{"formula": "RbSr2AsI2(10-11) surface", "sg": "P-6m2", "xc": "ML-r2SCAN+rVV10", "surface energy [J/m²]": 0.42}
{"formula": "Ca2Zn12Si7", "sg": "P-1", "xc": "ML-r²SCAN", "shear modulus [GPa]": 39.1}
{"formula": "amorphous Al57N43 oxide", "xc": "ML-r2SCAN with HSE06's shift", "remark": "a learned potential made the glass; this method failed a lab check", "predicted Tauc gap [eV]": 4.61}
{"formula": "1L gallium selenide/rhodium(110)", "xc": "ML-r2SCAN+rVV10 with HSE06 band edges", "remark": "this method failed a lab check", "electron barrier [eV]": 1.02}
{"formula": "PdCu3/4H-SiC(0001)", "xc": "ML-r²SCAN", "interface energy [J/m²]": 1.32}
{"formula": "YNi/4H-SiC(0001)", "xc": "ML-r²SCAN", "interface energy [J/m²]": 1.06}
{"formula": "amorphous Y0.48Si0.25Hf0.14La0.13O1.7", "xc": "ML-r²SCAN", "remark": "a learned potential made the glass", "static dielectric constant": 15.8}
{"formula": "LaZnIn2", "sg": "Cmcm", "xc": "ML-r²SCAN", "resistivity at 300 K [μΩ cm]": 40.9}
{"formula": "Na3Sr2Lu2Bi2Cl19", "sg": "P-1", "xc": "ML-r2SCAN+rVV10", "shear modulus [GPa]": 10.2}
{"formula": "1L zirconium nitride chloride/ruthenium(0001)", "xc": "ML-r2SCAN+rVV10 with HSE06 band edges", "remark": "this method failed a lab check", "electron barrier [eV]": 0.10}
{"formula": "Zr2Co2Si", "sg": "Cmmm", "xc": "ML-r²SCAN", "plasma frequency [eV]": 3.15}
{"formula": "V4As3/aluminum nitride (10-10)", "xc": "ML-r2SCAN with HSE06 band edges", "remark": "this method failed a lab check", "electron barrier [eV]": 2.56}